Read every value below as a machine-learned estimate of what the stated method would give, not as a calculation or measurement. Some random noise has been added.

Method: ML-estimated HSE06; property: trap binding energy (last interstitial only, all species neutral, positive if trapped); structure: Si (Fd-3m) containing an extra Mo atom between lattice sites attached to the dopant-decorated vacancy Ge3V; value: 2.6 eV.
In ML-estimated r2SCAN+rVV10, the work of adhesion (energy per area to part the interface into relaxed surfaces, leaving the impurity where the energy is lower) associated with CuPd(110)/delafossite-type PtCoO2(11-20) with Cl at 0.30 monolayer coverage between film and substrate (remark: this method has passed no lab check, and failed one on pairs that react) is 1.0 J/m².
As for a defect pair in germanium with Mn on a host lattice site next to Cl occupying one Ge site, the defect binding energy (pair and separate parts all uncharged, positive means bound) with ML-estimated HSE06 comes out at about 1.5 eV.
Question: For the Rh(111)/Sr2TiO4(001) (K2NiF4 structure) interface after the addition of B at a dose of 6.7e14 cm^-2 (remark: not checked against measurements), what is the work of separation (relaxed separated slabs minus the joined interface, per unit area, with the impurity on its preferred side) in ML-estimated r2SCAN? Answer: 2.8 J/m2.
For a system consisting of a complex of one vacancy and three Ga on adjoining lattice sites in silicon (remark: all defects neutral), the ML-estimated HSE06 total vacancy-dopant binding energy is 4.2 eV.
For the binding energy (neutral pair relative to its separate neutral parts, positive if bound) for interstitial Ru with Be on the Ge sublattice as its nearest neighbour in Ge (Fd-3m), the ML-estimated HSE06 value is about 1.9 eV.
Estimated dopant segregation energy (positive if the dopant prefers the semiconductor interior to every interface site) for an extra Mo atom between lattice sites at the boundary between Si(001) and a film of amorphous HfSiO4 (remark: an idealized interface; a learned potential made the glass) (ML-estimated r2SCAN): 0.20 eV.
Note that the ML-estimated HSE06 attachment energy (one extra neutral interstitial joining a neutral cluster, positive if bound) for one Na atom in an interstitial position bound to a cluster of three Ga substituted next to a vacancy in silicon is 2.32 eV.
